Neural-network predictions for known or invented materials (not first-principles results).

We ran ML-DFT-r2SCAN on BaRh (P6_3/mmc, No. 194) and found that its vibrational free energy (100 K) is 6.3 meV/atom.

When Cs4Nb2AuF13 (C2/c, No. 15) is calculated with ML-DFT-r2SCAN, the vibrational free energy (100 K) is 32.4 meV/atom.

When SrMgCrN3 (P3m1) is calculated with ML-DFT-r2SCAN, the vibrational free energy (100 K) is 68.1 meV/atom.

When MgZn3(CO3)4 (R-3) is calculated with ML-DFT-r2SCAN, the vibrational free energy (100 K) is 105.1 meV/atom.

We ran ML-r2SCAN+U on Ca2SnGe2O7 (P-421m) and found that its vibrational free energy (100 K) is 60.3 meV/atom.

When cubic TiP2O7 (Pa-3, No. 205) is calculated with ML-DFT-r2SCAN, the vibrational free energy (100 K) is 95.7 meV/atom.

When Lu7Nb2GaO17 (C2/c, No. 15) is calculated with ML-DFT-r2SCAN, the vibrational free energy (100 K) is 60.2 meV/atom.

When Al8C5N3 (R-3m, No. 166) is calculated with ML-DFT-r2SCAN, the vibrational free energy (100 K) is 90.7 meV/atom.

We ran ML-DFT-r2SCAN on GaB3O6 (C2, No. 5) and found that its vibrational free energy (100 K) is 117.9 meV/atom.

We ran ML-DFT-r2SCAN on HgRhSb2 (R-3m, No. 166) and found that its vibrational free energy (100 K) is 11.4 meV/atom.

We ran ML-DFT-r2SCAN on Li3Mn4PaO12 (Im-3, No. 204) and found that its vibrational free energy (100 K) is 73.2 meV/atom.

When FrCs3Po10 (Cmcm, No. 63) is calculated with ML-r2SCAN+rVV10, the vibrational free energy (100 K) is -4.0 meV/atom.